Formula & Space group & Method & Isochoric specific heat at 298 K [J/(g K)] \\
\hline
Ge$_{3}$B$_{2}$SbRh$_{3}$O$_{12}$ & #152 & ML-r²SCAN & 0.42 \\
HgGa$_{2}$Se$_{4}$ & #227 & ML-r²SCAN & 0.25 \\
Sn$_{3}$Ge$_{5}$Si$_{2}$O$_{20}$ & #35 & ML-r²SCAN & 0.47 \\
LiSr$_{3}$PaO$_{6}$ & #167 & ML-r²SCAN & 0.40 \\
Li$_{4}$TeO$_{5}$ & #87 & ML-r2SCAN+U & 0.77 \\
Cs$_{3}$OF & #62 & ML-r2SCAN+rVV10 & 0.28 \\
NiCrTeO$_{6}$ & #102 & ML-r²SCAN & 0.49 \\
Mn$_{2}$P$_{2}$S$_{7}$ & #12 & ML-r²SCAN & 0.60 \\
LiAlCo$_{2}$F$_{10}$ & #5 & ML-r2SCAN+U & 0.82 \\
Rb$_{4}$K$_{2}$Ge$_{2}$O$_{5}$ & #12 & ML-r2SCAN+U & 0.45 \\
AmTa$_{2}$VCrO$_{11}$ & #194 & ML-r²SCAN & 0.34 \\
GaTiOF$_{5}$ & #1 & ML-r²SCAN & 0.71 \\
ZnCdS$_{2}$ & #156 & ML-r²SCAN & 0.38 \\
FeBi$_{2}$O$_{4}$Br & #123 & ML-r²SCAN & 0.27 \\
Ag$_{2}$MgI$_{4}$ & #62 & ML-r2SCAN+rVV10 & 0.23 \\
Ag$_{6}$AsN & #63 & ML-r²SCAN & 0.26 \\